ML estimates for real and hypothetical materials (not calculations).

With ML-DFT (r2SCAN), we obtain for the ZrNi2Ga/AlGaN2(0001) interface an interfacial energy of 0.9 J m⁻². Calculations on Co on In2AsP(110) with ML-DFT (r2SCAN) yield an interfacial energy of 1.5 J m⁻². With ML-DFT (r2SCAN), we obtain for the ScGa/Ga2AsSb(110) interface an interfacial energy of 0.0 J m⁻². Calculations on the BeAu/β-Ga2O3(100) interface with ML-DFT (r2SCAN) yield an interfacial energy of -2.4 J m⁻². With ML-DFT (r2SCAN), we obtain for the FeB4/In2AsP(110) interface an interfacial energy of 1.7 J m⁻². With ML-DFT (r2SCAN), we obtain for the HfZn2/Ge(100) interface an interfacial energy of 0.5 J m⁻². With ML-DFT (r2SCAN), we obtain for Lu3Si5 on AlGaSb2(001) an interfacial energy of 0.4 J m⁻². Calculations on the V3Sn/Ge(110) interface with ML-DFT (r2SCAN) yield an interfacial energy of 0.6 J m⁻². With ML-DFT (r2SCAN), we obtain for TaS2 on AlGaN2(000-1) an interfacial energy of 1.0 J m⁻². Calculations on the ScGe/Ge(110) interface with ML-DFT (r2SCAN) yield an interfacial energy of 0.8 J m⁻². With ML-DFT (r2SCAN), we obtain for the ZrC/Ga2AsSb(110) interface an interfacial energy of 0.5 J m⁻². Calculations on the Hf2Si/H-terminated diamond(100) interface with ML-DFT (r2SCAN) yield an interfacial energy of 2.3 J m⁻². With ML-DFT (r2SCAN), we obtain for the ErPt2/F-terminated diamond(100) interface an interfacial energy of -2.4 J m⁻². Calculations on Pd2Ge on AlGaN2(000-1) with ML-DFT (r2SCAN) yield an interfacial energy of 2.3 J m⁻². With ML-DFT (r2SCAN), we obtain for the Pt3Si/O-terminated diamond(100) interface an interfacial energy of -1.0 J m⁻². Calculations on the Mo2B/CdS(10-10) interface with ML-DFT (r2SCAN) yield an interfacial energy of 1.4 J m⁻². Calculations on the Sn/6H-SiC(0001) interface with ML-DFT (r2SCAN) yield an interfacial energy of 1.6 J m⁻². Calculations on Y3Au2 on ZnO(0001) with ML-DFT (r2SCAN) yield an interfacial energy of -5.1 J m⁻². Calculations on HfSi on diamond(111) with ML-DFT (r2SCAN) yield an interfacial energy of 3.2 J m⁻². With ML-DFT (r2SCAN), we obtain for the VPt3/F-terminated diamond(110) interface an interfacial energy of -2.7 J m⁻². With ML-DFT (r2SCAN), we obtain for the Ta5As4/ZnSe(110) interface an interfacial energy of 0.9 J m⁻². Calculations on the CaMg2/AlGaN2(000-1) interface with ML-DFT (r2SCAN) yield an interfacial energy of 0.4 J m⁻². Calculations on the Ni3Si/O-terminated diamond(100) interface with ML-DFT (r2SCAN) yield an interfacial energy of -0.9 J m⁻². With ML-DFT (r2SCAN), we obtain for the NbRh/GaP(100) interface an interfacial energy of 0.3 J m⁻².